| formula | symmetry | system | theory | remark | result |
|---|---|---|---|---|---|
| cubic Ta$_2$TiB$_4$ | P$\bar{4}$3m, #215 | - | ML-r2SCAN | - | C12 143 GPa |
| orthorhombic CaYPt$_2$ | Amm2, #38 | - | ML-r2SCAN | - | θ$_D$ 224 K |
| orthorhombic SrSnCu$_{10}$ | Pmmm, #47 | - | ML-r2SCAN | - | bare conduction-electron plasma energy E$_p$ 5.18 eV |
| monoclinic Ga$_2$TeS$_2$ | Cc, #9 | - | ML-r2SCAN+rVV10 | - | C11 71 GPa |
| Ti2RuZn | R-3m | - | ML-r2SCAN | - | wavelength of the reflectance dip 457 nm |
| Ca3Ga3NbSi2O14 | P321 | - | ML-r2SCAN | - | maximum longitudinal phonon frequency at the Gamma point 1008 cm^-1 |
| hexagonal Hf$_3$CuIn$_2$Al$_3$ | P$\bar{6}$2m, #189 | - | ML-r2SCAN | - | luminous transmittance of a 10 nm thick film 20.9 % |
| tetragonal Sc$_2$SrO$_4$ | I4/mmm, #139 | - | ML-r2SCAN | - | ⟨ω$_{ph}$⟩ 327 cm^-1 |
| hexagonal Pd$_3$Pb$_2$Sb | P6$_3$/mmc, #194 | - | ML-r2SCAN+rVV10 | - | calculated density 11.4 g/cm3 |
| trigonal NaAlTe$_2$ | P3$_1$21, #152 | (01$\bar{1}$2) face, from the bulk band edges | ML-HSE06 | - | conduction band minimum below the vacuum level 2.88 eV |
| triclinic AgBi$_3$O$_2$(VO$_4$)$_2$ | P1, #1 | - | ML-r2SCAN | - | Young's modulus 68 GPa |
| orthorhombic Sn$_5$ZrTi$_4$O$_{15}$ | Cmc2$_1$, #36 | - | ML-r2SCAN | - | ionic part of the relative permittivity 24.9 |
| Sr2CuUO6 | I4/m | at 300 K | ML-r2SCAN | - | percent 4-phonon contribution to τ⁻¹ of heat-carrying phonons 16.5 |
| triclinic ZnIn$_3$AsSe$_4$ | P1, #1 | (1$\bar{1}$0) face, from the bulk band edges | ML-HSE06 | - | conduction band minimum below the vacuum level 4.55 eV |
| triclinic CsNaAgB$_5$Se$_{10}$ | P1, #1 | - | ML-r2SCAN+rVV10 and r2SCAN | - | (e$_{31}$,f²/ε)_max 1.76 GPa |
| orthorhombic TiRuPtCu | Pmmm, #47 | - | ML-r2SCAN | - | reflectance (λ = 650 nm) 64.1 % |
| tetragonal Ta$_4$Be$_3$Fe$_3$BI | P4/mcc, #124 | - | ML-r2SCAN | - | total DOS at the Fermi energy calculated with SOC 0.319 per eV per atom |
| orthorhombic NaPtInO$_4$ | Imma, #74 | - | ML-r2SCAN | - | binding energy per atom relative to free atoms (SOC included) 4.21 eV per atom |
| trigonal Ti$_6$O(0001)/hexagonal Ti$_3$SiC$_2$(0001) stack | - | - | ML-r2SCAN+rVV10 | - | contact potential difference -0.42 eV |
| tetragonal Hf$_2$CuLa$_3$ | P4/nmm, #129 | - | ML-r2SCAN | - | maximum on-site magnetic moment 0.178 Bohr magnetons |
| orthorhombic Li$_4$SrMgSi$_2$O$_8$ | Pbcm, #57 | - | ML-r2SCAN shifted to the HSE06 gap | - | static index of refraction (electronic only) 1.63 |
| tetragonal LiGaO$_2$ | I$\bar{4}$2d, #122 | Li$_{\mathrm{i}}$, at the defect's most favorable μ limit | ML-r2SCAN+rVV10 with HSE06 band edges | further charges may be stable | charge-state -1 formation energy (E$_F$ at the VB maximum) 7.51 eV |
| tetragonal Y$_2$Co$_3$PtSi$_4$ | P$\bar{4}$m2, #115 | - | ML-r2SCAN | - | bare conduction-electron plasma energy E$_p$ 3.63 eV |
| triclinic SbTe$_2$H$_2$AuSe$_2$ | P$\bar{1}$, #2 | - | ML-r2SCAN + spin-orbit coupling | - | spin-splitting energy ΔE (VB) 0.00 meV |
| cubic BaCu$_2$Si | Fm$\bar{3}$m, #225 | - | ML-r2SCAN | - | A^U 3.7 |
| monoclinic La$_4$P$_2$TeO | P2/m, #10 | - | ML-r2SCAN+rVV10 | - | reflectance (λ = 450 nm) 28.7 % |
| rhombohedral Al$_6$C | R$\bar{3}$m, #166 | - | ML-r2SCAN | - | lattice vibrational free energy at 100 K 54.4 meV per atom |
| triclinic C$_{10}$H$_{20}$MgO$_{12}$ | P$\bar{1}$, #2 | - | ML-r2SCAN+rVV10 | - | electron DOS mass m$_{de}$ 7.2 m_0 |
| Ir2CoNi | Fmm2 | - | ML-r2SCAN+rVV10 | - | max. plasma freq. 4.86 eV |
| trigonal CoAs$_3$Pd$_{15}$Rh | P$\bar{3}$m1, #164 | - | ML-r2SCAN | - | bare conduction-electron plasma energy E$_p$ 2.93 eV |
| Pd5Si2B | I4/mcm | - | ML-r2SCAN | - | electronic DOS g(E$_F$) 0.311 per eV per atom |
| rhombohedral Sr$_3$SF$_3$ | R$\bar{3}$, #148 | Va$_{\mathrm{F}}^{0}$, F-rich | ML-r2SCAN | - | formation energy before relaxation 6.7 eV |